Estimates from a network trained on simulations:

- CdYCoO4 (space group I4mm): ML-r2SCAN+U splitting between the lowest and second-lowest conduction bands 0.35 eV
- junction between aluminum arsenide and In0.125Ga0.875As, coherently strained to (001)-oriented GaP0.625Sb0.375: ML-HSE06 + SOC estimated E_g(In0.125Ga0.875As) 1.06 eV
- orthorhombic Bi2TeO6(010)/cubic barium stannate (100) interface: ML-r2SCAN+rVV10 shortest film–substrate distance 2.04 Å
- In2LiO2 (space group I4/mmm): ML-r2SCAN ρ_0 × λ 27.5 ×10⁻¹⁶ Ω m²
- Hf4ZrPd (space group C2/m): ML-r2SCAN reflectivity at 650 nm 59.4 %
- Ca2Ag4Cu3Al (space group P-4m2): ML-r2SCAN absorptive part of the interband relative permittivity at 1.25 eV 22.0
- Y2CuGa (space group P4/mmm): ML-r2SCAN absorptive part of the interband relative permittivity at 3 eV 12.8
- K2Zr2Ge2O7 (space group P-3m1): ML-r2SCAN electron effective mass along the c axis 1.83 m_0
- DyBSbRuRh (space group P-3m1): ML-r2SCAN reflectivity at 550 nm 47.4 %
- Mg5Hf3 (space group P4/mmm): ML-r2SCAN K/μ 1.80
- BaHHfS4 (space group C2): ML-r2SCAN θ_D (from mean phonon frequency) 601 K
- Na2GeSe2S (space group Imm2): ML-r2SCAN volume 26.6 Å^3/atom
- BaHfIr (space group P4/nmm): ML-r2SCAN characteristic Debye temperature Θ 118 K
- La4IrRu3 (space group P4/mmm): ML-r2SCAN lowest plasmon energy 10.8 eV
- Ca2Al8CoRh (space group Pmma): ML-r2SCAN spectral width of the hyperbolic regime 0.000 eV
- Ca2Sc4AlNi2Ge6 (space group Pmn21): ML-r2SCAN reflectivity at 550 nm 47.8 %